Machine-learning estimates for materials that may not exist

With ML-HSE, we obtain for MgNbRuPt (F-43m) an estimated E<sub>gap</sub> of 0.00 eV. With ML-r²SCAN, we obtain for FrZr<sub>3</sub>TeSe<sub>2</sub> (C2/m) an estimated E<sub>gap</sub> of 0.00 eV. Calculations on BaCo4(TeO3)4Cl2 (C2/c) with ML-r2SCAN+U+rVV10 yield a m<sub>h</sub>* of 11.0 mₑ. With ML-r²SCAN, we obtain for BaCu2(TeO3)2Cl2 (P21) a m<sub>h</sub>* of 10.3 mₑ. Calculations on the (20-21) face of Pd<sub>6</sub>InGe<sub>2</sub> (P-62m) with ML-r²SCAN yield a workfunction of 4.63 eV. Calculations on the (001) surface of TlHfNbO5 (Pnma) with ML-r²SCAN yield an ionization potential of 6.10 eV. Calculations on MgB4O6F2 (P41212) with ML-r2SCAN+rVV10 yield an estimated E<sub>gap</sub> of 7.34 eV. With ML-r2SCAN and r2SCAN+rVV10, we obtain for Sr<sub>2</sub>GeS<sub>4</sub> (Ama2) a static relative permittivity of 10.8.